Estimated by a model fitted to DFT

Crystal; Symmetry; System; Method; Remark; Result
theta-Al2O3; -; complex of lutetium replacing an aluminum atom and a V_O vacancy; ML-HSE06; -; pair binding energy at total charge +2 0.62 eV
monoclinic ZrO2; P21/c; complex of Mg on the Zr sublattice and Nb on the Zr sublattice at nearest-neighbour separation; ML-estimated HSE06; shallow levels aren't counted; energy of the +1/-1 transition above the valence band top 1.17 eV
InGaZnO4; P2/m; complex of a La_Zn substitution and an Y_In substitution, an ordered alloy; surrogate HSE06; -; binding energy (positive if they attract) (between neutral defects) 0.09 eV
β-Ga2O3; -; Hf on Ga's site next to interstitial Li; ML-predicted HSE06; -; energy lowering upon pairing, Hf_Ga(+1) + Li_i(+1) → Hf_Ga–Li_i(+2) -0.39 eV
cuprite Cu2O; -; Br occupying one O site next to Fe occupying one Cu site; estimated HSE06; shallow levels aren't counted; ε(+1/0) referenced to the valence band edge 0.52 eV
wurtzite BeO; -; Ca on Be's site next to Ga on O's site; ML-estimated HSE06; shallow levels aren't counted; ε(-1/-2) above the valence band maximum 6.53 eV
4H-SiC; P63mc; first-neighbour pair formed by Al substituting for Si and one Cl atom in an interstitial position; surrogate HSE06; shallow levels aren't counted; transition level for 0/-2 relative to the VBM 2.89 eV
zinc-blende GaAs; F-43m; single F atom replacing As as a nearest neighbour of a single O atom replacing As; surrogate HSE06; -; E_B (neutral) 0.98 eV
zinc-blende CdTe; -; F_Te-Sr_Cd pair; estimated HSE06; -; Fermi-level-dependent binding energy at mid-gap 0.67 eV
monoclinic HfO2; -; P_Hf-Cr_i complex; surrogate HSE06; -; binding energy (positive if they attract) (P_Hf(+1) + Cr_i(0) → P_Hf–Cr_i(+1)) 1.4 eV
wurtzite GaN; P63mc; Ga_N-H_i pair; ML-estimated HSE06; shallow levels aren't counted; transition level for +5/+3 relative to the VBM 0.19 eV
zinc-blende InP; F-43m; nearest-neighbour pair of the Na interstitial and substitutional B on the In site; estimated HSE06; -; binding energy (positive if they attract) (Fermi level at the valence band's top) 0.01 eV
zinc-blende BAs; -; W on B's site next to interstitial Ni; ML-HSE06; -; pair binding energy for a Fermi level at the valence band's top -0.05 eV
bixbyite Y2O3; -; Hf_Y-Ti_Y complex; estimated HSE06; shallow levels aren't counted; energy of the -1/-2 transition above the valence band top 5.66 eV
C; Fd-3m; nearest-neighbor pair of interstitial H and a B_C substitution; surrogate HSE06; -; fixed-charge binding energy (q = 0) 2.07 eV
wurtzite AlN; -; O at an interstitial site directly beside Cl substituting for N; estimated HSE06; shallow levels aren't counted; ε(+2/0) referenced to the valence band edge 1.79 eV
Si-I; -; nearest-neighbor pair of interstitial manganese and arsenic in place of one silicon atom; estimated HSE06; -; charge-neutral pair binding energy 0.36 eV
wurtzite ZnO; -; extra Zn atom between lattice sites directly beside Mn on the Zn sublattice; ML-predicted HSE06; -; binding energy of the pair in charge state +1 1.11 eV
MgO; Fm-3m; La on Mg's site next to Li on Mg's site; surrogate HSE06; -; energy released by the reaction La_Mg(+1) + Li_Mg(0) → La_Mg–Li_Mg(+1) 0.31 eV
HfZrO4; Pc; Sc on the Hf site beside Ga substituting for O, an ordered alloy; ML-estimated HSE06; -; defect-pair binding energy for Ga_O(-3) + Sc_Hf(-1) → Ga_O–Sc_Hf(-4) -0.36 eV
anatase TiO2; -; C on Ti's site next to In on Ti's site; ML-predicted HSE06; -; energy gain upon C_Ti(0) + In_Ti(-1) → C_Ti–In_Ti(-1) 0.34 eV
low quartz (SiO2); -; P_Si substitutional defect next to one K atom in an interstitial position; ML-estimated HSE06; -; charge-neutral pair binding energy 3.98 eV
SiGe, ordered as zinc blende (the real alloy is random); -; +2 state of interstitially diffusing Sr; estimated HSE06; -; rate-limiting migration barrier 1.66 eV
rutile SnO2; -; Sc at a site normally held by Sn paired with the Cl_i defect at nearest-neighbour distance; ML-HSE06; -; binding energy (positive if they attract) (Sc_Sn(+1) + Cl_i(+1) → Sc_Sn–Cl_i(+2)) 1.02 eV
HfSiO4; I41/amd; V_Si defect next to a vacancy left by a missing Hf atom; ML-predicted HSE06; -; binding energy (positive if they attract) (between neutral defects) 1.87 eV
hexagonal La2O3; P-3m1; Li interstitial paired with S on the O sublattice at nearest-neighbour distance; surrogate HSE06; -; binding energy (positive if they attract) (S_O(0) + Li_i(-1) → S_O–Li_i(-1)) 0.35 eV
GaSb-I; -; 1NN complex of an extra Co atom between lattice sites with the Sn_Ga substitutional defect; estimated HSE06; -; binding energy evaluated at mid-gap -0.3 eV
fluorite CaF2; -; substitutional Ga on the Ca site directly beside one Cr atom in an interstitial position; ML-HSE06; -; association energy for Ga_Ca(+1) + Cr_i(0) → Ga_Ca–Cr_i(+1) 1.28 eV
rutile GeO2; P42/mnm; Ag at a site normally held by Ge in the first coordination shell of one Co atom in an interstitial position; estimated HSE06; -; neutral-state association energy 6.41 eV
AlAs; -; P substituting Al and migrating via a Al vacancy [-1], zinc-blende; ML-r2SCAN; -; migration barrier 2.6 eV
Ge; Fd-3m; Mn_int in charge state +3, diamond-cubic; ML-estimated r2SCAN; -; energy barrier for diffusion (excluding formation) 0.67 eV
Si2N2O; Cmc21; N monovacancy and substitutional As on the N site on neighbouring sites; estimated HSE06; -; binding energy when E_F lies at the conduction band's bottom 0.86 eV